Machine-learning estimates, not calculations

| formula | symmetry | case | method | result |
|---|---|---|---|---|
| β-Ga2O3 | - | mobile interstitial W, q = +1 | ML-predicted r2SCAN | diffusion barrier 0.98 eV |
| SiC | P63mc | Bi migration by the vacancy mechanism, 4H, on C's site, paired with a vacancy of C, charge 0 | ML-r2SCAN | long-range migration barrier 5.72 eV |